# Properties predicted by machine learning for known or invented materials

At the ML model of the study of a defect (r2SCAN, against HSE06's band edges) level, interstitial Y in Al2Si2O7 (C2/c) (remark: further charges may be stable) shows a formation energy of the defect with the Fermi level at mid-gap, under growth conditions that favour it of 3.31 eV.

According to ML-r2SCAN+rVV10, 1L-ZrS3 contacted by NbSe2 has an unrelaxed separation energy per unit area of 0.27 J/m2.

At the ML-r2SCAN+rVV10 level, bilayer Ge3As2Te6 (remark: this method failed a lab check) shows an interlayer separation energy of 0.349 J/m2.

At the ML-r2SCAN level, the (100) facet of Ta10Ru (Pm-3n) shows a r2SCAN-calculated hydrogen adsorption energy ΔE_H of -1.09 eV.

According to ML-r2SCAN+rVV10 with HSE06 band edges, a C dopant on a P site (C_P) in BaP3 (C2/m) (remark: further charges may be stable) has an acceptor ionization energy (0/1-) of 0.79 eV.

According to ML-r2SCAN with HSE06's shift, glassy As59Sb6P13S22 (remark: a learned potential made the glass; this method failed a lab check) has a predicted Tauc bandgap Eg of 0.88 eV.

At the ML-r2SCAN+rVV10 level, ordered Hg0.2Cd0.8Se (P3m1) shows a shear modulus of elasticity of 13.5 GPa.

At the ML-r2SCAN level, Ca2Ag2IrO6 (P-1) shows a ΔHf of -1.51 eV/atom.

At the ML-r2SCAN level, melt-quenched amorphous Ba63Si21P16 (remark: a learned potential made the glass; the modulus is about 15% above a fully relaxed glass's) shows a Young's modulus of 23.6 GPa.

According to ML-r2SCAN+rVV10, a Ta2O5 (110) [C2/c]/NaCl (100) [Fm-3m] junction (remark: this method failed a lab check) has a work of interfacial separation of 0.64 J/m2.

At the ML-r2SCAN level, Rb2In2Ga2P4O16(OH)2 (P-1) shows a r2SCAN high-frequency relative permittivity of 2.72.

At the ML-r2SCAN+rVV10 with HSE06 band edges level, InSb (100) [F-43m] covered by MoO2 (10-1) [P21/c] (remark: this method failed a lab check) shows an n-SBH of 0.18 eV.